# Predictions of a model fitted to DFT for real and hypothetical materials (not first-principles results)

With ML-r²SCAN, we obtain for Na2HfSe2S in C2/m an estimated direct gap Eg^dir of 2.30 eV.
Calculations on Ca1 In1 N5 Nb2 in P21 with ML-r²SCAN yield an estimated direct gap Eg^dir of 1.69 eV.
With ML-r2SCAN+U, we obtain for CuFe2(Nb2O7)2 in P21/c an estimated direct gap Eg^dir of 1.90 eV.
Calculations on B9 H13 N1 O1 S2 in P21/m with ML-r2SCAN+rVV10 yield an estimated direct gap Eg^dir of 3.76 eV.
With ML-r2SCAN+U+rVV10, we obtain for Cr2 Ni1 O7 in P21 an estimated direct gap Eg^dir of 2.23 eV.
Calculations on C1 O3 Zn1 in Pnma with ML-HSE yield an estimated direct gap Eg^dir of 5.92 eV.
With ML-r²SCAN, we obtain for Be1 O3 Rb4 in P-1 an estimated direct gap Eg^dir of 2.31 eV.
With ML-r2SCAN+rVV10, we obtain for Ba1 Ca2 O1 Sb2 Sr1 in I4mm an estimated direct gap Eg^dir of 0.93 eV.
Calculations on B2 H2 In2 K2 O18 V4 in P-1 with ML-r²SCAN yield an estimated direct gap Eg^dir of 3.48 eV.
With ML-HSE, we obtain for Cs1 K3 Nb2 Rb2 Te8 in I-42m an estimated direct gap Eg^dir of 1.62 eV.
Calculations on As2 Br2 Ce1 O8 Te1 in P21 with ML-r2SCAN+U yield an estimated direct gap Eg^dir of 0.80 eV.
With ML-HSE, we obtain for Ca1 Cu1 O6 Pt2 in Immm an estimated direct gap Eg^dir of 2.59 eV.
With ML-r²SCAN, we obtain for As1 Li1 O6 Te1 in P42nm an estimated direct gap Eg^dir of 1.59 eV.
With ML-HSE, we obtain for Ag3 Pr1 Se2 in C2/m (remark: 4f levels left out) an estimated direct gap Eg^dir of 0.75 eV.
Calculations on As4 O8 S1 Ti2 in C2/c with ML-r2SCAN+U yield an estimated direct gap Eg^dir of 1.49 eV.
Calculations on Ra1 Se2 in C2/c with ML-HSE yield an estimated direct gap Eg^dir of 1.80 eV.
With ML-HSE, we obtain for C14H10ClVO3S in P-1 an estimated direct gap Eg^dir of 3.02 eV.
With ML-GGA-PBEsol, we obtain for F4 Pd1 Sr1 in I4/mcm an estimated direct gap Eg^dir of 1.35 eV.
With ML-HSE, we obtain for Na1 Pm1 Te2 in R-3m (remark: 4f levels left out) an estimated direct gap Eg^dir of 2.74 eV.
With ML-r2SCAN+rVV10, we obtain for F32 Ni4 Sc1 Y7 in Cm an estimated direct gap Eg^dir of 3.95 eV.
Calculations on BaAl2As2 in P63/mmc with ML-HSE yield an estimated direct gap Eg^dir of 1.13 eV.
With ML-r²SCAN, we obtain for Co1 Mg2 N5 Ti2 in P-1 an estimated direct gap Eg^dir of 0.63 eV.
With ML-r²SCAN, we obtain for Ba5 O13 P3 in P63/m an estimated direct gap Eg^dir of 1.29 eV.
Calculations on Ba1 Cs1 O6 Sc1 W1 in P3m1 with ML-r²SCAN yield an estimated direct gap Eg^dir of 2.91 eV.
Calculations on B1 Ge1 Li3 O5 in I4/mmm with ML-r2SCAN+U yield an estimated direct gap Eg^dir of 4.90 eV.
Calculations on B12 H12 Sc1 in C2/c with ML-r²SCAN yield an estimated direct gap Eg^dir of 0.85 eV.
Calculations on B1 C2 Cl2 F3 I1 N1 in P21/c with ML-HSE yield an estimated direct gap Eg^dir of 4.32 eV.
Calculations on KLiCrO4 in P63 with ML-HSE yield an estimated direct gap Eg^dir of 4.54 eV.
Calculations on Mn2 Nb6 O11 in P-3m1 with ML-HSEsol yield an estimated direct gap Eg^dir of 1.48 eV.
With ML-r²SCAN, we obtain for Cs2ErMoO4(PO4) in Ibca (remark: 4f levels left out) an estimated direct gap Eg^dir of 4.48 eV.
Calculations on Ti2TaO6 in P42nm with ML-r2SCAN+U yield an estimated direct gap Eg^dir of 0.85 eV.
Calculations on CaY2Te4 in R-3m with ML-r2SCAN+rVV10 yield an estimated direct gap Eg^dir of 1.99 eV.